Estimated by a model fitted to DFT

compound; functional; remark; work of separation [J/m²]
MgB₂(101̄0) on KNdTe₂(0001); estimated r2SCAN+rVV10; this method failed a lab check: work of separation; 0.4
Y₂C(0001) on Y₄C₅(010); estimated r2SCAN+rVV10; -; 2.7
Ga₂Se₃(010) on Sr₂GeSe₄(100); estimated r2SCAN+rVV10; -; 0.9
Pm-3m RuAl(110) on P-6m2 WC(10-10); estimated r2SCAN+rVV10; -; 5.1